{"compound": "orthorhombic O₃Sn₂", "space_group": "Pnma, No. 62", "system": "(101) surface", "method": "ML-r2SCAN+rVV10", "predicted Eg(surface) [eV]": 1.34}